ML estimates for possibly hypothetical materials (not first-principles results).

[ML-r²SCAN] Mg4TiCrAs8RhSe [P4/mmm]: permittivity at 633 nm (ε1) = 1.6
[ML-r²SCAN] ScVW2N4 [P3m1]: permittivity at 633 nm (ε1) = 10.5
[ML-r²SCAN] Hf4VZn3 [P4/mmm]: permittivity at 633 nm (ε1) = 6.4
[ML-r²SCAN] Ta2Al3C4 [P6_3/mmc]: permittivity at 633 nm (ε1) = 9.2
[ML-r²SCAN] NbNiRhIr [Pmmm]: permittivity at 633 nm (ε1) = 12.5
[ML-r2SCAN+rVV10] Pd2Pt4Te11 [P-3m1]: permittivity at 633 nm (ε1) = -9.4
[ML-r²SCAN] RhRuTl2 [Fm-3m]: permittivity at 633 nm (ε1) = -0.6
[ML-r²SCAN] BaNi2In2 [C2/m]: permittivity at 633 nm (ε1) = -5.5
[ML-r²SCAN] Sr3Rh2Ga9 [Immm]: permittivity at 633 nm (ε1) = -2.2
[ML-r²SCAN] Ca2Rh3AuGa4 [P-4m2]: permittivity at 633 nm (ε1) = -9.6
[ML-r²SCAN] Sr2Ca3ZnSb4Pt12 [P1]: permittivity at 633 nm (ε1) = -4.2
[ML-r²SCAN] Ba2Rh2Ga3 [C2/m]: permittivity at 633 nm (ε1) = -0.8